A fitted model's guesses for known or invented materials (not calculations).

Formula	Space group	Theory	Spectral reflectance R(λ) at 650 nm [%]
hexagonal Pa2Fe4Si6Ni3P9	P63mc, No. 186	ML-DFT (r2SCAN)	49.1
orthorhombic HfPd3Ir2	Pmc21, No. 26	ML-DFT (r2SCAN)	61.6
CaNiSn	Pnma	ML-DFT (r2SCAN)	47.8
orthorhombic Ca4SiSnP2	Immm, No. 71	ML-r2SCAN+rVV10	37.3
orthorhombic AgInGa4	Pbca, No. 61	ML-DFT (r2SCAN)	82.5
Mg5Rh	P4/mmm	ML-DFT (r2SCAN)	75.6
tetragonal Zr5Si2Sb	I4/mcm, No. 140	ML-DFT (r2SCAN)	46.5
SrIrGaAl3	Pmma	ML-DFT (r2SCAN)	50.2
cubic Ir2Si	F-43m, No. 216	ML-DFT (r2SCAN)	73.6
tetragonal Sr15Ga7Ge2Pd14Au2	P-42m, No. 111	ML-DFT (r2SCAN)	57.4
monoclinic CaLa2Mg2Ag2Pd4	C2/m, No. 12	ML-DFT (r2SCAN)	57.9
trigonal Ba2In3Fe3Pt9Rh	P-3m1, No. 164	ML-DFT (r2SCAN)	58.4
RhCuSb2	Pmn21	ML-DFT (r2SCAN)	57.7
rhombohedral Y3Ag2Al7	R-3m, No. 166	ML-DFT (r2SCAN)	59.1
tetragonal BaAu2ZnIn	I-4m2, No. 119	ML-DFT (r2SCAN)	66.6
hexagonal YCo4Cu	P-6m2, No. 187	ML-DFT (r2SCAN)	61.6
trigonal Ce3Nb2As8P9	P-3m1, No. 164	ML-DFT (r2SCAN)	47.4
cubic ZrTiTa4	F-43m, No. 216	ML-DFT (r2SCAN)	55.4
tetragonal Zr3Zn3Ga2	P-4m2, No. 115	ML-DFT (r2SCAN)	50.9
orthorhombic SrCaGa4	Immm, No. 71	ML-DFT (r2SCAN)	52.6
monoclinic Ca3Mg3Al3Cu5Ni6	C2/m, No. 12	ML-DFT (r2SCAN)	64.1
Y2NiCuGa4	Amm2	ML-DFT (r2SCAN)	55.8
tetragonal La2MgSi2	P4/mbm, No. 127	ML-DFT (r2SCAN)	50.0
orthorhombic ReFeNi2	Pmmn, No. 59	ML-DFT (r2SCAN)	61.0